Predictions of a model fitted to DFT

Compound  Space group  System  Method  Remark  Result
amorphous Ti0.7Lu0.3O1.59N0.18–GaN interface  -  -  ML-r2SCAN with hybrid band edges  a learned potential made the glass; this method failed a lab check  conduction band discontinuity ΔEc (positive if higher in the insulator) 0.60 eV
Sr8Mo3O8  No. 12  -  ML-DFT (r2SCAN)  -  formation energy -2.28 eV/atom
Cd2Ge2As3P  No. 5  -  ML-DFT (r2SCAN)  -  average lattice thermal conductivity κL at 300 K without isotope scattering (Boltzmann transport equation, r2SCAN) 7.6 W/(m K)
Be24C9P4  No. 87  neutral P vacancy, P-rich growth conditions  ML-DFT (r2SCAN)  -  energy of formation 4.27 eV
Nb dissolved in Au at 750 K  -  -  ML-DFT (r2SCAN)  -  free energy of solute segregation to grain boundaries -0.19 eV
Ba2GaSn6  No. 38  -  ML-DFT (r2SCAN)  -  modulus of rigidity (G) 21.7 GPa
Zn2CoWO6  No. 1  -  ML-r2SCAN+U and HSE06  -  ε_inf 4.81
Zr3TiAg6Rh2  No. 36  -  ML-DFT (r2SCAN)  -  predicted energy gap 0.00 eV
Mg2CuOsO6  No. 12  -  ML-hybrid DFT (HSE06)  -  predicted energy gap 0.79 eV
ScRh3(100) grown on TaC(100)  -  -  ML-r2SCAN+rVV10  this method failed a lab check  interfacial work of separation 3.64 J m-2
P42/mnm GeO2(110) on P-4m2 InGaAs2(100) [zincblende (110)]  -  -  ML-r2SCAN+rVV10 with HSE06 band edges  -  valence band discontinuity ΔEv (positive if higher in the film) -2.89 eV
SnBiBS4  No. 4  -  ML-r2SCAN+rVV10  -  hole effective mass 1.13 m_e
Ga3CoAgPt3  No. 166  -  ML-DFT (r2SCAN)  -  predicted energy gap 0.00 eV
Zn(0001)/ML WSi2N4 junction  -  -  ML-r2SCAN+rVV10 with HSE06 band edges  this method failed a lab check  barrier height ΦBn 0.96 eV
Ir10Cu2Au16Ga12Hg2Al3  No. 8  -  ML-DFT (r2SCAN)  -  formation energy -0.30 eV/atom
bcc W(110)/BeS(110) Schottky contact  -  -  ML-r2SCAN+rVV10 with HSE06 band edges  this method failed a lab check  barrier height ΦBn 1.22 eV